These calculated values have been blurred a little, so none is exact.

Using approximate r2SCAN+rVV10 with HSE06 band edges, we find that the VBO (bottom layer relative to the top layer) for the 2D heterostructure HfNCl/GaS (remark: this method failed a lab check: barrier for holes) is about 0.6 eV.
With approximate r2SCAN+rVV10 with HSE06 band edges, the VBO (bottom layer relative to the top layer) for CdCl2 on YOBr (remark: this method failed a lab check: barrier for holes) is 0.74 eV.
Based on approximate r2SCAN+rVV10 with HSE06 band edges, the VBO (bottom layer relative to the top layer) for the 2D heterostructure PtS<sub>2</sub>/MoSeTe (remark: this method failed a lab check: barrier for holes) is estimated at 1.80 eV.
For reference, the approximate r2SCAN+rVV10 with HSE06 band edges VBO (bottom layer relative to the top layer) for the 2D heterostructure W<sub>0.5</sub>Mo<sub>0.5</sub>Te<sub>2</sub>/ZrSeS (remark: unreliable, as it has next to no gap; this method failed a lab check: barrier for holes) is about -1.24 eV.
Approximate r2SCAN+rVV10 with HSE06 band edges predicts the VBO (bottom layer relative to the top layer) for the 2D heterostructure SnS<sub>2</sub>/GaS (remark: this method failed a lab check: barrier for holes) to be 0.80 eV.
Property: VBO (bottom layer relative to the top layer); system: BiOCl on Mg(OH)2 (remark: unreliable, as it has next to no gap; this method failed a lab check: barrier for holes); approximate r2SCAN+rVV10 with HSE06 band edges value: 2.2 eV.
In approximate r2SCAN+rVV10 with HSE06 band edges, the VBO (bottom layer relative to the top layer) associated with the 2D heterostructure PtSTe/MoSTe (remark: this method failed a lab check: barrier for holes) is -0.09 eV.
In approximate r2SCAN+rVV10 with HSE06 band edges, the VBO (bottom layer relative to the top layer) associated with the 2D heterostructure SnSe<sub>2</sub>/W<sub>0.75</sub>Mo<sub>0.25</sub>S<sub>2</sub> (remark: this method failed a lab check: barrier for holes) is 0.67 eV.
With exchange and correlation described by approximate r2SCAN+rVV10 with HSE06 band edges, the VBO (bottom layer relative to the top layer) for the 2D heterostructure SrFI/SnS (remark: this method failed a lab check: barrier for holes) is about 2.2 eV.
The table lists the approximate r2SCAN+rVV10 with HSE06 band edges VBO (bottom layer relative to the top layer) for the 2D heterostructure PbI<sub>2</sub>/ZrSe<sub>3</sub> (remark: this method failed a lab check: barrier for holes) as 0.86 eV.
Entry for the 2D heterostructure CaI<sub>2</sub>/InOBr (remark: this method failed a lab check: barrier for holes): approximate r2SCAN+rVV10 with HSE06 band edges VBO (bottom layer relative to the top layer) = about -1.46 eV.
Here the VBO (bottom layer relative to the top layer) for the 2D heterostructure W<sub>0.25</sub>Mo<sub>0.75</sub>S<sub>2</sub>/WTeS (remark: this method failed a lab check: barrier for holes) is given by approximate r2SCAN+rVV10 with HSE06 band edges as about 0.39 eV.
The VBO (bottom layer relative to the top layer) for the 2D heterostructure LaOCl/HgI<sub>2</sub> (remark: this method failed a lab check: barrier for holes), according to approximate r2SCAN+rVV10 with HSE06 band edges, is 1.4 eV.
Density functional theory with approximate r2SCAN+rVV10 with HSE06 band edges puts the VBO (bottom layer relative to the top layer) for the 2D heterostructure AlOCl/TeO<sub>2</sub> (remark: this method failed a lab check: barrier for holes) at about 1.9 eV.
Going by approximate r2SCAN+rVV10 with HSE06 band edges, the VBO (bottom layer relative to the top layer) for the 2D heterostructure W<sub>0.75</sub>Mo<sub>0.25</sub>S<sub>2</sub>/ZrSSe (remark: this method failed a lab check: barrier for holes) should be -0.2 eV.
Evaluating the VBO (bottom layer relative to the top layer) for CdPSe3 on GeSe (remark: this method failed a lab check: barrier for holes) with approximate r2SCAN+rVV10 with HSE06 band edges gives about 1.09 eV.
